Machine-learning estimates, not calculations

Calculations on Ga on Sb's site next to Sc on Ga's site in zinc-blende GaSb (F-43m) with estimated DFT-HSE06 yield an E_bind for Ga_Sb^{0} + Sc_Ga^{0} ⇌ (Ga_Sb–Sc_Ga)^{0} (isolated defects minus complex) of 0.34 eV.
Calculations on carbon incorporated on the arsenic sublattice adjacent to the fluorine interstitial (C_As–F_i) in zinc blende GaAs with surrogate DFT-HSE06 yield an E_bind for neutral pair from neutral constituents (isolated defects minus complex) of 1.14 eV.
Calculations on migration of the H_Si–V_Si pair in 3C-SiC (1+ charge state) with estimated DFT-r2SCAN yield a migration barrier of 4.01 eV.
With ML-DFT-HSE06, we obtain for Mg on Zr's site next to a vacancy of Si in ZrSiO4 (I41/amd) (remark: shallow levels aren't counted) a (−6/−3) level's depth below the conduction band minimum of 2.9 eV.
Calculations on carbon incorporated on the oxygen sublattice adjacent to copper incorporated on the hafnium sublattice (C_O–Cu_Hf) in ferroelectric orthorhombic HfO2 with ML-DFT-HSE06 yield an E_bind for C_O^{+6} + Cu_Hf^{-2} ⇌ (C_O–Cu_Hf)^{+4} (isolated defects minus complex) of 3.87 eV.
Calculations on migration of the Y_C–V_C pair in rock salt TaC with ML-DFT-r2SCAN yield a migration barrier of 4.32 eV.
With estimated DFT-HSE06, we obtain for zinc incorporated on the calcium sublattice adjacent to the beryllium interstitial (Zn_Ca–Be_i) in fluorite CaF2 an E_bind for neutral pair from neutral constituents (isolated defects minus complex) of 1.61 eV.
With ML-estimated DFT-HSE06, we obtain for a lattice vacancy adjacent to the vanadium interstitial in diamond-cubic Ge an E_bind for p-type limit, E_F = E_v (isolated defects minus complex) of 2.06 eV.
Calculations on tin incorporated on the indium sublattice adjacent to tantalum incorporated on the indium sublattice (Sn_In–Ta_In) in zinc blende InP with ML-DFT-HSE06 yield an E_bind for E_F = E_v + E_g/2 (isolated defects minus complex) of -0.58 eV.
Calculations on Ba on Ti's site next to F on O's site in anatase TiO2 (I41/amd) with estimated DFT-HSE06 (remark: shallow levels aren't counted) yield a (+1/+2) level's depth below the conduction band minimum of 2.8 eV.
With ML-predicted DFT-HSE06, we obtain for P on As's site next to Te on As's site in zinc-blende AlAs (F-43m) an E_bind for p-type limit, E_F = E_v (isolated defects minus complex) of 0.04 eV.
Calculations on sodium incorporated on the gallium sublattice adjacent to tin incorporated on the gallium sublattice (Na_Ga–Sn_Ga) in α-GaN with ML-DFT-HSE06 (remark: shallow levels aren't counted) yield a (−1/0) level relative to the valence band maximum of 0.76 eV.